Surrogate-model predictions for known or invented materials:

Q: What does ML-r2SCAN give for Sn₂AlPdCa (I-4m2)?
A: The interband ε2 (1 eV) is 18.2.

Task: estimate the ML-r²SCAN shifted to the HSE06 gap result for AgH₃F₄ (R-3c).
Answer: direct absorption at 589 nm 0.0 per μm